Predictions of a model fitted to DFT for materials that may not exist:

Calculations on crystalline Nb3TiN4 on amorphous Al2O3 with 4.5 O/nm² between them with ML-DFT-r2SCAN (remark: a learned potential made the glass; this method failed a lab check) yield an effective workfunction Φ_eff of 5.33 eV.
With ML-DFT-r2SCAN, we obtain for Be3Co on amorphous SiO2 (remark: a learned potential made the glass; this method failed a lab check) an effective workfunction Φ_eff of 3.83 eV.
Calculations on Au3Lu on amorphous HfO2 with ML-DFT-r2SCAN (remark: a learned potential made the glass; this method failed a lab check) yield an effective workfunction Φ_eff of 3.87 eV.
With ML-DFT-r2SCAN, we obtain for the zirconia–crystalline NbTaN₂ interface (remark: a learned potential made the glass; this method failed a lab check) an effective workfunction Φ_eff of 3.89 eV.
Calculations on the zirconia–crystalline Mo₃WN₄ interface with ML-DFT-r2SCAN (remark: a learned potential made the glass; this method failed a lab check) yield an effective workfunction Φ_eff of 3.99 eV.
With ML-DFT-r2SCAN, we obtain for the alumina–crystalline Hf₃AlN₄ interface (remark: a learned potential made the glass; this method failed a lab check) an effective workfunction Φ_eff of 4.51 eV.
Calculations on Ti3Fe on amorphous SiO2 with ML-DFT-r2SCAN (remark: a learned potential made the glass; this method failed a lab check) yield an effective workfunction Φ_eff of 3.69 eV.
Calculations on the alumina–Mo₃Ir interface, with 4.5 interfacial O atoms per nm² with ML-DFT-r2SCAN (remark: a learned potential made the glass; this method failed a lab check) yield an effective workfunction Φ_eff of 4.71 eV.
With ML-DFT-r2SCAN, we obtain for the zirconia–crystalline V₃Nb interface (remark: a learned potential made the glass; this method failed a lab check) an effective workfunction Φ_eff of 3.63 eV.
Calculations on SiAl on amorphous ZrO2 with ML-DFT-r2SCAN (remark: a learned potential made the glass; this method failed a lab check) yield an effective workfunction Φ_eff of 3.67 eV.
With ML-DFT-r2SCAN, we obtain for the hafnium oxide–Co₃Hf interface, with 2 interfacial O atoms per nm² (remark: a learned potential made the glass; this method failed a lab check) an effective workfunction Φ_eff of 4.04 eV.
Calculations on the hafnium oxide–BiCa interface with ML-DFT-r2SCAN (remark: a learned potential made the glass; this method failed a lab check) yield an effective workfunction Φ_eff of 3.41 eV.
Calculations on Mo3W on amorphous SiO2 with ML-DFT-r2SCAN (remark: a learned potential made the glass; this method failed a lab check) yield an effective workfunction Φ_eff of 4.00 eV.
Calculations on the alumina–crystalline Ti₃HfN₄ interface with ML-DFT-r2SCAN (remark: a learned potential made the glass; this method failed a lab check) yield an effective workfunction Φ_eff of 3.27 eV.
Calculations on the zirconia–IrTc interface with ML-DFT-r2SCAN (remark: a learned potential made the glass; this method failed a lab check) yield an effective workfunction Φ_eff of 4.51 eV.
Calculations on Ga3Rh on amorphous HfSiO4 with ML-DFT-r2SCAN (remark: a learned potential made the glass; this method failed a lab check) yield an effective workfunction Φ_eff of 4.19 eV.
Calculations on the zirconia–Mn₃Cd interface with ML-DFT-r2SCAN (remark: a learned potential made the glass; this method failed a lab check) yield an effective workfunction Φ_eff of 3.98 eV.
With ML-DFT-r2SCAN, we obtain for TcZr on amorphous HfO2 with 2 O/nm² between them (remark: a learned potential made the glass; this method failed a lab check) an effective workfunction Φ_eff of 3.74 eV.
Calculations on the hafnium oxide–AlIr interface, with 2 interfacial O atoms per nm² with ML-DFT-r2SCAN (remark: a learned potential made the glass; this method failed a lab check) yield an effective workfunction Φ_eff of 4.33 eV.
Calculations on the silica–crystalline niobium carbide interface with ML-DFT-r2SCAN (remark: a learned potential made the glass; this method failed a lab check) yield an effective workfunction Φ_eff of 4.05 eV.
With ML-DFT-r2SCAN, we obtain for the silica–Mo₃Hf interface (remark: a learned potential made the glass; this method failed a lab check) an effective workfunction Φ_eff of 3.91 eV.
Calculations on the zirconia–crystalline MoTi interface, with 4.5 interfacial O atoms per nm² with ML-DFT-r2SCAN (remark: a learned potential made the glass; this method failed a lab check) yield an effective workfunction Φ_eff of 3.74 eV.
Calculations on HfTi on amorphous HfO2 with 7 O/nm² between them with ML-DFT-r2SCAN (remark: a learned potential made the glass; this method failed a lab check) yield an effective workfunction Φ_eff of 3.56 eV.
With ML-DFT-r2SCAN, we obtain for the hafnium oxide–Ru₃Tl interface (remark: a learned potential made the glass; this method failed a lab check) an effective workfunction Φ_eff of 4.17 eV.
Calculations on the silica–CuSi interface with ML-DFT-r2SCAN (remark: a learned potential made the glass; this method failed a lab check) yield an effective workfunction Φ_eff of 4.26 eV.
With ML-DFT-r2SCAN, we obtain for the hafnium silicate–AuCr interface (remark: a learned potential made the glass; this method failed a lab check) an effective workfunction Φ_eff of 4.55 eV.
With ML-DFT-r2SCAN, we obtain for the hafnium silicate–largely disordered Sr₃Y interface, with 2 interfacial O atoms per nm² (remark: a learned potential made the glass; this method failed a lab check) an effective workfunction Φ_eff of 3.63 eV.
With ML-DFT-r2SCAN, we obtain for the alumina–largely disordered La₃Mo interface (remark: a learned potential made the glass; this method failed a lab check) an effective workfunction Φ_eff of 3.23 eV.
Calculations on the hafnium oxide–LaSn interface with ML-DFT-r2SCAN (remark: a learned potential made the glass; this method failed a lab check) yield an effective workfunction Φ_eff of 3.32 eV.
With ML-DFT-r2SCAN, we obtain for the hafnium oxide–Pd₃Co interface (remark: a learned potential made the glass; this method failed a lab check) an effective workfunction Φ_eff of 4.79 eV.
With ML-DFT-r2SCAN, we obtain for the hafnium oxide–crystalline ZrAlC₂ interface, with 2 interfacial O atoms per nm² (remark: a learned potential made the glass; this method failed a lab check) an effective workfunction Φ_eff of 3.51 eV.
With ML-DFT-r2SCAN, we obtain for the hafnium oxide–largely disordered AlLu interface, with 4.5 interfacial O atoms per nm² (remark: a learned potential made the glass; this method failed a lab check) an effective workfunction Φ_eff of 3.38 eV.